formula; space group; system; method; remark; (1+/0) defect level above the top of the valence band [eV]
La2SiO5; C2/c; F on O's site; ML-hybrid DFT (HSE06); further charges may be stable; 5.44
Tl₃SbSe₃; #160; vacancy on the selenium sublattice (V_Se); ML-DD-RSH-CAM; further charges may be stable; 0.81